Predictions of a model fitted to DFT for known or invented materials (not calculations).

[ML-r²SCAN with HSE06 band edges] PtGeSe [Pca21], substitutional Sb impurity at the Se site (Sb_Se), at the chemical potential limit most favorable to the defect (remark: further charges may be stable): formation energy with the Fermi level at midgap = 0.77 eV
[ML-r²SCAN with HSE06 band edges] V2ZnO6 [C2/m], substitutional Sn impurity at the vanadium site (Sn_V), at the chemical potential limit most favorable to the defect (remark: further charges may be stable): formation energy with the Fermi level at midgap = 2.47 eV
[ML-r²SCAN+rVV10 with HSE06 band edges] LaRbS2 [Pbca], missing S atom (v_S), at the chemical potential limit most favorable to the defect (remark: further charges may be stable): formation energy with the Fermi level at midgap = -0.32 eV
[ML-r²SCAN with HSE06 band edges] CdCu2SiS4 [Pmn21], substitutional Zn impurity at the S site (Zn_S), at the chemical potential limit most favorable to the defect (remark: further charges may be stable): formation energy with the Fermi level at midgap = 2.87 eV
[an ML model of the study of a defect (r²SCAN, against HSE06's band edges, with one trapped carrier's self-interaction removed)] Ti2Ba3O7 [I4/mmm], substitutional Al impurity at the Ti site (Al_Ti) (remark: further charges may be stable): ΔEf of the defect at midgap under optimal growth conditions for its formation = 0.11 eV
[ML-r²SCAN with HSE06 band edges] RbTaO3 [C2/m], V on Ta's site, in the growth that favours it most (remark: further charges may be stable): formation energy with the Fermi level at midgap = 1.07 eV
[ML-r²SCAN with HSE06 band edges] Gd3Al5O12 [Ia-3d], Al on Gd's site, in the growth that favours it most (remark: further charges may be stable): formation energy with the Fermi level at midgap = 2.23 eV
[ML-r²SCAN with HSE06 band edges] Mg2PN3 [Cmc21], interstitial Mg, in the growth that favours it most (remark: further charges may be stable): formation energy with the Fermi level at midgap = 5.12 eV
[ML-r²SCAN with HSE06 band edges] Sr2BeTeO6 [C2/m], Sr vacancy, in the growth that favours it most (remark: further charges may be stable): formation energy with the Fermi level at midgap = 1.44 eV
[ML-r²SCAN with HSE06 band edges] ScMgCeSe4 [P-1], native Sc interstitial (Sc_i), at the chemical potential limit most favorable to the defect (remark: further charges may be stable): formation energy with the Fermi level at midgap = 0.66 eV
[ML-r²SCAN with HSE06 band edges] PtSi3As2 [P1], substitutional Al impurity at the As site (Al_As), at the chemical potential limit most favorable to the defect (remark: further charges may be stable): formation energy with the Fermi level at midgap = 1.88 eV
[ML-r²SCAN+rVV10 with HSE06 band edges] Ge2TeSe [R3m], substitutional P impurity at the Ge site (P_Ge), at the chemical potential limit most favorable to the defect (remark: further charges may be stable): formation energy with the Fermi level at midgap = 0.63 eV
[ML-r²SCAN+rVV10 with HSE06 band edges] Bi2CaSrBa [P-3m1], substitutional Li impurity at the Sr site (Li_Sr), at the chemical potential limit most favorable to the defect (remark: further charges may be stable): formation energy with the Fermi level at midgap = 0.70 eV
[ML-r²SCAN with HSE06 band edges] ZnSb2O4 [P42/mbc], Hf on Sb's site, in the growth that favours it most (remark: further charges may be stable): formation energy with the Fermi level at midgap = 1.98 eV
[an ML model of the study of a defect (r²SCAN, against HSE06's band edges)] Ca4Pr2Cu6Si3Te10S6 [P6322], interstitial S (remark: further charges may be stable): ΔEf of the defect at midgap under optimal growth conditions for its formation = 1.53 eV
[an ML model of the study of a defect (r²SCAN+rVV10, against HSE06's band edges, with one trapped carrier's self-interaction removed)] BiS2 [C2/m], substitutional Mg impurity at the Bi site (Mg_Bi) (remark: further charges may be stable): ΔEf of the defect at midgap under optimal growth conditions for its formation = 0.70 eV
[ML-r²SCAN with HSE06 band edges] ZnRb2CS4 [I-4], C on the Zn site (C_Zn), at the chemical potential limit most favorable to the defect (remark: further charges may be stable): formation energy with the Fermi level at midgap = 2.17 eV
[ML-r²SCAN+rVV10 with HSE06 band edges] Zn4Te3S [C222], Te on the Zn site (Te_Zn), at the chemical potential limit most favorable to the defect (remark: further charges may be stable): formation energy with the Fermi level at midgap = 1.85 eV
[an ML model of the study of a defect (r²SCAN, against HSE06's band edges)] ZnSiAs2 [I-42d], Si on the Zn site (Si_Zn) (remark: further charges may be stable): ΔEf of the defect at midgap under optimal growth conditions for its formation = 1.75 eV
[ML-r²SCAN with HSE06 band edges] BeZn2O3 [Imm2], substitutional Tl impurity at the Zn site (Tl_Zn), at the chemical potential limit most favorable to the defect (remark: further charges may be stable): formation energy with the Fermi level at midgap = 1.19 eV
[ML-r²SCAN+rVV10 with HSE06 band edges] ZnTiSmRb3Sb4 [P21/c], substitutional W impurity at the Ti site (W_Ti), at the chemical potential limit most favorable to the defect (remark: further charges may be stable): formation energy with the Fermi level at midgap = 1.58 eV
[ML-r²SCAN with HSE06 band edges] triclinic Mg2B2O5, substitutional Ge impurity at the B site (Ge_B), at the chemical potential limit most favorable to the defect (remark: further charges may be stable): formation energy with the Fermi level at midgap = 2.31 eV
[ML-r²SCAN with HSE06 band edges] TiPaRa2O6 [Fm-3m], native Pa interstitial (Pa_i), at the chemical potential limit most favorable to the defect (remark: further charges may be stable): formation energy with the Fermi level at midgap = 4.98 eV
[ML-r²SCAN with HSE06 band edges] Sc2CaTe4 [Pnma], substitutional Tb impurity at the Ca site (Tb_Ca), at the chemical potential limit most favorable to the defect (remark: further charges may be stable): formation energy with the Fermi level at midgap = -0.26 eV
[ML-r²SCAN with HSE06 band edges] In6MoO12 [R-3], Mg on In's site, in the growth that favours it most (remark: further charges may be stable): formation energy with the Fermi level at midgap = 1.27 eV
[an ML model of the study of a defect (r²SCAN+rVV10, against HSE06's band edges)] AgHg2InS4 [Cm], Nd on In's site (remark: further charges may be stable): ΔEf of the defect at midgap under optimal growth conditions for its formation = 0.96 eV
[ML-r²SCAN+rVV10 with HSE06 band edges] Y2Se3 [Fddd], Er on Y's site, in the growth that favours it most (remark: further charges may be stable): formation energy with the Fermi level at midgap = 0.05 eV
[ML-r²SCAN with HSE06 band edges] Be2ZnSe3 [Cc], substitutional Sm impurity at the Zn site (Sm_Zn), at the chemical potential limit most favorable to the defect (remark: further charges may be stable): formation energy with the Fermi level at midgap = 2.63 eV
[ML-r²SCAN with HSE06 band edges] Sr2BiScO6 [P21/c], Eu on Sr's site, in the growth that favours it most (remark: further charges may be stable): formation energy with the Fermi level at midgap = -0.19 eV
[an ML model of the study of a defect (r²SCAN+rVV10, against HSE06's band edges)] MoSeCl [F-43m], H interstitial (H_i) (remark: further charges may be stable): ΔEf of the defect at midgap under optimal growth conditions for its formation = 2.04 eV
[ML-r²SCAN with HSE06 band edges] Bi2O3 [Pccn], substitutional Pb impurity at the Bi site (Pb_Bi), at the chemical potential limit most favorable to the defect (remark: further charges may be stable): formation energy with the Fermi level at midgap = 0.44 eV